Output of a DFT surrogate for materials that may not exist (not first-principles results):

We ran ML-r2SCAN on V_Ge^{0} in Li15Ge4 (I-43d, no. 220) (Ge-rich limit) and found that its formation energy is 1.8 eV.
When a neutral S vacancy in AgAlPbS4 (I-4) (S-rich) is calculated with ML-r2SCAN, the formation energy is 1.1 eV.
When a neutral S vacancy in FeGa2Se3S (P1) (S-rich) is calculated with ML-r2SCAN, the formation energy is 3.0 eV.
When a neutral Zr vacancy in MgZrBiRh (F-43m) (Zr-rich) is calculated with ML-r2SCAN, the formation energy is 0.3 eV.
When a neutral Ag vacancy in AgInSi2P4 (I-4) (Ag-rich) is calculated with ML-r²SCAN+rVV10, the formation energy is 1.1 eV.
When V_Cu^{0} in SrYCuS3 (Cmcm, no. 63) (Cu-rich limit) is calculated with ML-r2SCAN, the formation energy is 0.9 eV.
We ran ML-r²SCAN+rVV10 on V_N^{0} in C4H20MnN4Te2 (C2/c, no. 15) (N-rich limit) and found that its formation energy is 1.5 eV.
When a neutral N vacancy in Na2Sr4N (I41/amd) (N-rich) is calculated with ML-r2SCAN, the formation energy is 2.1 eV.
When V_O^{0} in HfNb2O7 (C2, no. 5) (O-rich limit) is calculated with ML-r2SCAN, the formation energy is 5.2 eV.
We ran ML-r2SCAN on V_K^{0} in KBiO2 (Cm, no. 8) (K-rich limit) and found that its formation energy is 3.8 eV.
We ran ML-r2SCAN on a neutral S vacancy in LiEuB3S6 (Cc) (S-rich) and found that its formation energy is 2.9 eV.
When V_P^{0} in K2B5C2P3 (C2/c, no. 15) (P-rich limit) is calculated with ML-r2SCAN, the formation energy is 5.0 eV.
We ran ML-r2SCAN on V_N^{0} in Ta8N5 (R-3m, no. 166) (N-rich limit) and found that its formation energy is 2.2 eV.
We ran ML-r²SCAN+U on a neutral Ni vacancy in Sr2NiMoO6 (I4/m) (Ni-rich) and found that its formation energy is 4.6 eV.
When V_Ta^{0} in Sn2TaSe6 (P-31m, no. 162) (Ta-rich limit) is calculated with ML-r2SCAN, the formation energy is 3.6 eV.
We ran ML-r²SCAN+U on v_O^{0} in Ta2VO6 (P4_2/mnm, no. 136) (O-rich limit) and found that its formation energy is 6.7 eV.
When V_Cl^{0} in TlSn2Cl5 (I4/mcm, no. 140) (Cl-rich limit) is calculated with ML-r2SCAN, the formation energy is 3.2 eV.
When V_W^{0} in WMoC (P31m, no. 157) (W-rich limit) is calculated with ML-r2SCAN, the formation energy is 1.5 eV.
We ran ML-r2SCAN on V_Cu^{0} in MgCu6Ge2 (P4/mmm, no. 123) (Cu-rich limit) and found that its formation energy is 0.4 eV.
We ran ML-r2SCAN on v_Ru^{0} in V4CrRu (P3m1, no. 156) (Ru-rich limit) and found that its formation energy is 3.8 eV.
When V_Se^{0} in Pb3HgSe4 (R-3m, no. 166) (Se-rich limit) is calculated with ML-r²SCAN+rVV10, the formation energy is 1.6 eV.
When V_S^{0} in Li2SrSiS4 (I-42m, no. 121) (S-rich limit) is calculated with ML-r2SCAN, the formation energy is 3.5 eV.
When V_Zn^{0} in La2NiZn (P2_1/m, no. 11) (Zn-rich limit) is calculated with ML-r2SCAN, the formation energy is 0.9 eV.
We ran ML-r2SCAN on V_Cu^{0} in ZnCuGe2 (P4/nmm, no. 129) (Cu-rich limit) and found that its formation energy is 0.3 eV.
When V_Ru^{0} in RuPd5 (Cmmm, no. 65) (Ru-rich limit) is calculated with ML-r2SCAN, the formation energy is 0.8 eV.
When V_O^{0} in Ac2Ti2O7 (Fd-3m, no. 227) (O-rich limit) is calculated with ML-r2SCAN, the formation energy is 5.7 eV.
When V_O^{0} in Li2Sc2Mo3TeO16 (P-1, no. 2) (O-rich limit) is calculated with ML-r2SCAN, the formation energy is 1.8 eV.
We ran ML-r2SCAN on V_O^{0} in MgWTe3O12 (Pbam, no. 55) (O-rich limit) and found that its formation energy is 1.5 eV.
When V_Mo^{0} in Hf2Fe16SiMo15 (P3m1, no. 156) (Mo-rich limit) is calculated with ML-r2SCAN, the formation energy is 2.0 eV.
We ran ML-r2SCAN on a neutral Mg vacancy in Mg (Fm-3m) (Mg-rich) and found that its formation energy is 0.9 eV.
We ran ML-r²SCAN+rVV10 on V_Te^{0} in Sb2Te2S (Pnnm, no. 58) (Te-rich limit) and found that its formation energy is 1.2 eV.
When V_Ti^{0} in HfTiMoO7 (P2_1/m, no. 11) (Ti-rich limit) is calculated with ML-r2SCAN, the formation energy is 13.9 eV.